{"formula": "hexagonal Bi₃Ni₂V₂AsO₁₄", "sg": "#194", "xc": "ML-r²SCAN shifted to the HSE06 gap", "ideal solar cell efficiency η (thickness L = 0.5 μm, direct absorption) [%]": 1.0}
{"formula": "monoclinic CsPBr₂", "sg": "#5", "xc": "ML-r²SCAN+rVV10 shifted to the HSE06 gap", "ideal solar cell efficiency η (thickness L = 0.5 μm, direct absorption) [%]": 2.0}
{"formula": "tetragonal AlNa₅H₄I₂F₂", "sg": "#121", "xc": "ML-r²SCAN shifted to the HSE06 gap", "ideal solar cell efficiency η (thickness L = 0.5 μm, direct absorption) [%]": 0.0}
{"formula": "Cs2SiTe4", "sg": "Pnma", "xc": "ML-r²SCAN+rVV10 shifted to the HSE06 gap", "ideal solar cell efficiency η (thickness L = 0.5 μm, direct absorption) [%]": 24.7}
{"formula": "triclinic Ge₂₄H₁₄O₄", "sg": "#2", "xc": "ML-r²SCAN+rVV10 shifted to the HSE06 gap", "ideal solar cell efficiency η (thickness L = 0.5 μm, direct absorption) [%]": 22.2}
{"formula": "monoclinic UBaLiN₃", "sg": "#11", "xc": "ML-r²SCAN shifted to the HSE06 gap", "ideal solar cell efficiency η (thickness L = 0.5 μm, direct absorption) [%]": 11.5}
{"formula": "RaCaCuWO6", "sg": "P-1", "xc": "ML-r²SCAN shifted to the HSE06 gap", "ideal solar cell efficiency η (thickness L = 0.5 μm, direct absorption) [%]": 0.8}
{"formula": "tetragonal K₅CaF₈", "sg": "#82", "xc": "ML-r²SCAN shifted to the HSE06 gap", "ideal solar cell efficiency η (thickness L = 0.5 μm, direct absorption) [%]": 5.7}
{"formula": "orthorhombic Ni₃Ra₄K₄F₁₈", "sg": "#21", "xc": "ML-r²SCAN+U shifted to the HSE06 gap", "ideal solar cell efficiency η (thickness L = 0.5 μm, direct absorption) [%]": 0.0}
{"formula": "monoclinic RuNiLi₄F₆", "sg": "#5", "xc": "ML-r²SCAN+U shifted to the HSE06 gap", "ideal solar cell efficiency η (thickness L = 0.5 μm, direct absorption) [%]": 5.6}
{"formula": "triclinic Ta₂SnF₁₂", "sg": "#2", "xc": "ML-r²SCAN+rVV10 shifted to the HSE06 gap", "ideal solar cell efficiency η (thickness L = 0.5 μm, direct absorption) [%]": 0.0}
{"formula": "Co2(AsO4)Cl", "sg": "P21/m", "xc": "ML-r²SCAN+U shifted to the HSE06 gap", "ideal solar cell efficiency η (thickness L = 0.5 μm, direct absorption) [%]": 0.0}
{"formula": "triclinic NaHfSb₂Mo₂S₁₄", "sg": "#2", "xc": "ML-r²SCAN+rVV10 shifted to the HSE06 gap", "ideal solar cell efficiency η (thickness L = 0.5 μm, direct absorption) [%]": 20.9}
{"formula": "monoclinic Be₉Zr₂Mg₃O₁₆", "sg": "#8", "xc": "ML-r²SCAN shifted to the HSE06 gap", "ideal solar cell efficiency η (thickness L = 0.5 μm, direct absorption) [%]": 0.0}
{"formula": "monoclinic C₅H₁₄N₂O₇Sn₂V", "sg": "#4", "xc": "ML-r²SCAN+rVV10 shifted to the HSE06 gap", "ideal solar cell efficiency η (thickness L = 0.5 μm, direct absorption) [%]": 0.2}
{"formula": "hexagonal MgK₂PF₉", "sg": "#173", "xc": "ML-r²SCAN shifted to the HSE06 gap", "ideal solar cell efficiency η (thickness L = 0.5 μm, direct absorption) [%]": 0.0}
{"formula": "triclinic Cr₄CoO₁₂", "sg": "#2", "xc": "ML-r²SCAN+U shifted to the HSE06 gap", "ideal solar cell efficiency η (thickness L = 0.5 μm, direct absorption) [%]": 12.9}
{"formula": "monoclinic InCu₂BSe₂S₂", "sg": "#5", "xc": "ML-r²SCAN shifted to the HSE06 gap", "ideal solar cell efficiency η (thickness L = 0.5 μm, direct absorption) [%]": 23.1}
{"formula": "orthorhombic FeSrSi₂O₆", "sg": "#61", "xc": "ML-r²SCAN+U shifted to the HSE06 gap", "ideal solar cell efficiency η (thickness L = 0.5 μm, direct absorption) [%]": 0.1}
{"formula": "rhombohedral Al₂₀Li₄O₃₁", "sg": "#146", "xc": "ML-r²SCAN shifted to the HSE06 gap", "ideal solar cell efficiency η (thickness L = 0.5 μm, direct absorption) [%]": 0.0}
{"formula": "Rb3Tl3In6Se8S4", "sg": "I422", "xc": "ML-r²SCAN+rVV10 shifted to the HSE06 gap", "ideal solar cell efficiency η (thickness L = 0.5 μm, direct absorption) [%]": 7.7}
{"formula": "triclinic ordered CuTe₀.₅Se₀.₅S₃", "sg": "#2", "xc": "ML-r²SCAN shifted to the HSE06 gap", "ideal solar cell efficiency η (thickness L = 0.5 μm, direct absorption) [%]": 26.5}
{"formula": "monoclinic ZrI₂Cl₂", "sg": "#13", "xc": "ML-r²SCAN+rVV10 shifted to the HSE06 gap", "ideal solar cell efficiency η (thickness L = 0.5 μm, direct absorption) [%]": 4.6}
{"formula": "monoclinic K₂Te₂MoO₁₀", "sg": "#14", "xc": "ML-r²SCAN shifted to the HSE06 gap", "ideal solar cell efficiency η (thickness L = 0.5 μm, direct absorption) [%]": 0.0}